Ag3Ge4 (R-3m), (10-14) surface plane
functional: ML-DFT-PBEsol
work function: 4.4 eV

TiCr2Na2Se6 (C2/m)
functional: ML-DFT-HSE06
predicted band gap: 1.2 eV

NbHf4C5 (I4/mmm)
functional: ML-DFT-r2SCAN
shear modulus: 208 GPa

Pd2Ag4O (C2/c)
functional: ML-DFT-PBEsol
phonon-limited resistivity at 300 K: 12 μΩ cm